{"formula": "Sn₂Ca₃O₇", "sg": "Cmcm, #63", "xc": "ML-r2SCAN", "electron effective mass m* [m_0]": 0.40}
{"formula": "Np2O2S", "sg": "Pmm2", "xc": "ML-r2SCAN", "electron effective mass m* [m_0]": 1.51}
{"formula": "Sr₂LiP₂O₈", "sg": "C2/m, #12", "xc": "ML-r2SCAN", "electron effective mass m* [m_0]": 7.0}
{"formula": "VInNi₂O₆", "sg": "C2/c, #15", "xc": "ML-r2SCAN", "electron effective mass m* [m_0]": 4.3}
{"formula": "LaCsGeCl₆", "sg": "P312, #149", "xc": "ML-r2SCAN+rVV10", "electron effective mass m* [m_0]": 21.7}
{"formula": "Bi₃SbTe₆", "sg": "P2₁/m, #11", "xc": "ML-r2SCAN+rVV10", "electron effective mass m* [m_0]": 0.28}
{"formula": "Fr2GdF5", "sg": "P4/mmm", "xc": "ML-r2SCAN", "electron effective mass m* [m_0]": 0.56}
{"formula": "Eu₂H₂IBr", "sg": "P4mm, #99", "xc": "ML-r2SCAN+rVV10", "electron effective mass m* [m_0]": 0.59}
{"formula": "RbCeCdSe3", "sg": "Cmcm", "xc": "ML-r2SCAN+rVV10", "electron effective mass m* [m_0]": 16.1}
{"formula": "PbLa2ThW4O14", "sg": "C2/m", "xc": "ML-r2SCAN+U", "electron effective mass m* [m_0]": 2.65}
{"formula": "InZn₇Mg₆Te₇Se₇", "sg": "R3, #146", "case": "carriers: electrons", "xc": "ML-HSE06 without spin-orbit coupling, over all directions", "electron effective mass m* [m_0]": 0.44}
{"formula": "C₃H₅NO₂SZn", "sg": "P2₁2₁2₁, #19", "xc": "ML-r2SCAN", "electron effective mass m* [m_0]": 3.2}
{"formula": "HfSe₂S", "sg": "P2₁/m, #11", "case": "carriers: electrons", "xc": "ML-HSE06 with spin-orbit coupling where it matters, over all directions", "electron effective mass m* [m_0]": 0.31}
{"formula": "CdEr₂S₄", "sg": "Fd3̄m, #227", "xc": "ML-r2SCAN", "electron effective mass m* [m_0]": 0.265}
{"formula": "HfPt₂S₆", "sg": "P3̄1m, #162", "xc": "ML-r2SCAN+rVV10", "electron effective mass m* [m_0]": 0.78}
{"formula": "TaHoO₄", "sg": "P2/c, #13", "xc": "ML-r2SCAN", "electron effective mass m* [m_0]": 1.93}
{"formula": "C2H2O4Ca", "sg": "P212121", "xc": "ML-r2SCAN+rVV10", "electron effective mass m* [m_0]": 5.4}
{"formula": "NpAg₂CaBr₈", "sg": "P2/m, #10", "xc": "ML-r2SCAN+rVV10", "electron effective mass m* [m_0]": 15.9}
{"formula": "NiMg₄O₅", "sg": "Ama2, #40", "xc": "ML-r2SCAN+U", "electron effective mass m* [m_0]": 6.8}
{"formula": "Sc3Al5O12", "sg": "P212121", "xc": "ML-r2SCAN", "electron effective mass m* [m_0]": 7.8}
{"formula": "NiCa₂N₂", "sg": "I4/mmm, #139", "xc": "ML-r2SCAN", "electron effective mass m* [m_0]": 4.2}
{"formula": "V₂MgSrO₇", "sg": "P2/c, #13", "xc": "ML-r2SCAN", "electron effective mass m* [m_0]": 10.2}
{"formula": "BaSrZn3As2O2", "sg": "I4/mmm", "xc": "ML-r2SCAN", "electron effective mass m* [m_0]": 0.215}
{"formula": "SrMg4O8", "sg": "R-3m", "xc": "ML-r2SCAN+U", "electron effective mass m* [m_0]": 1.58}